Surrogate-model predictions

Crystal, Method, Work of separation (WoS) [J m⁻²]
TaRu(101) grown on tetragonal MoO2(101), estimated r2SCAN+rVV10, 3.2